Estimates for ideal, clean interfaces

ML-estimated r²SCAN+rVV10 run on orthorhombic V6Si5 (010) covered by L12 VRh3 (100) finished: ideal work of separation = 4.92 J m⁻²
ML-estimated r²SCAN+rVV10 run on cubic TiC (100) covered by β-Mn-type Mo3Al2C (100) finished: ideal work of separation = 3.83 J m⁻²
ML-estimated r²SCAN+rVV10 run on C2/m TaSb2(001) on Cmcm ZrSi2(021) finished: ideal work of separation = 2.64 J m⁻²
ML-estimated r²SCAN+rVV10 run on fcc Ni (100) covered by L12 Ni3Si (111) finished: ideal work of separation = 4.5 J m⁻²
ML-estimated r²SCAN+rVV10 run on trigonal Ta2C (10-10) covered by orthorhombic Zr3AlN (001) finished: ideal work of separation = 4.62 J m⁻²
ML-estimated r²SCAN+rVV10 run on Fm-3m Pt(100) on I-4 ZnGa2Se4(001) (remark: this method failed a lab check: work of separation) finished: ideal work of separation = 2.54 J m⁻²
ML-estimated r²SCAN+rVV10 run on cubic CdTe (110) covered by monoclinic TaSb2 (001) (remark: this method failed a lab check: work of separation) finished: ideal work of separation = 1.12 J m⁻²
ML-estimated r²SCAN+rVV10 run on monoclinic TaAs2 (20-1) covered by β′-TaRu (101) finished: ideal work of separation = 3.26 J m⁻²
ML-estimated r²SCAN+rVV10 run on orthorhombic CaTiO3 (001) covered by cubic LaZn (110) (remark: this method failed a lab check: work of separation) finished: ideal work of separation = 1.93 J m⁻²
ML-estimated r²SCAN+rVV10 run on tetragonal LuVO4 (110) covered by orthorhombic MoP2 (010) (remark: this method failed a lab check: work of separation) finished: ideal work of separation = 0.6 J m⁻²
ML-estimated r²SCAN+rVV10 run on tetragonal K2PdCl4 (201) covered by cubic BaTe (100) finished: ideal work of separation = 0.24 J m⁻²
ML-estimated r²SCAN+rVV10 run on cubic MgAu (100) covered by cubic CoSi2 (111) finished: ideal work of separation = 2.41 J m⁻²